Surrogate-model predictions for materials that may not exist.

ML-r2SCAN meta-GGA run on MnZnSnGeTe6 (#139) finished: E_form = -0.20 eV per atom
ML-r²SCAN with HSE06 band edges run on CoSn2 on SiGe(110) (remark: this method failed a lab check) finished: electron injection barrier = 0.76 eV
ML-r²SCAN+rVV10 run on ordered BeSe0.75S0.25 (#160) finished: mean κ_lat at 300 K with no phonon–isotope scattering (r2SCAN phonon BTE) = 94 W/mK
ML-r2SCAN meta-GGA run on GaAgIn4 (P-3) finished: compression modulus = 49.7 GPa
ML-r2SCAN meta-GGA run on Gd4Al2O9 (P21/c) (remark: without LO-TO splitting) finished: ω_max(Γ) = 886 cm^-1
ML-GGA-PBEsol run on Heusler Cu2MnIn finished: bulk resistivity at room temperature = 7.6 μΩ-cm
ML-r²SCAN+rVV10 run on C6H7NO2S (Pc) (remark: without LO-TO splitting) finished: ω_max(Γ) = 3227 cm^-1
ML-r2SCAN meta-GGA run on Be4ZnSe5 (#160), (11-20) surface plane finished: IP = 6.05 eV
ML-r²SCAN0 run on GdBO3 (#80) (remark: without LO-TO splitting) finished: ω_max(Γ) = 1380 cm^-1
ML-r²SCAN+rVV10 run on a-In–As–Te–Se (29 at.% In, 16 at.% As, 30 at.% Te and 25 at.% Se) (remark: a learned potential made the glass) finished: formation energy per atom = -0.27 eV per atom
ML-r2SCAN meta-GGA run on Hf2HgS (R-3m) finished: estimated energy band gap = 0.00 eV
ML-r2SCAN meta-GGA run on MgAg6In2 (P42/mnm) finished: estimated energy band gap = 0.00 eV
ML-r²SCAN+rVV10 with HSE06 band edges run on BeGa4As4Se (#160), point defect Se_As, under the most favorable growth conditions for the defect (remark: further charges may be stable) finished: formation energy with the Fermi level at midgap = 0.43 eV
ML-HSE06 hybrid DFT run on Sr2Pd(VO4)2 (#12), (11-1) surface plane, from the bulk band edges finished: IP = 6.34 eV
ML-r²SCAN+rVV10 with HSE06 band edges run on R-3m NaRhO2(0001) on Fm-3m Ba2MgWO6(111) finished: VBO (film relative to the substrate) = 1.29 eV
ML-HSE06 hybrid DFT run on K4Zn3F10 (#139), (112) surface plane, from the bulk band edges finished: IP = 7.56 eV